The ML-estimated refractive index of AlCuPO5 is 1.6.
Room-temperature ML-estimated index of refraction of InH3 (indium hydride): 2.0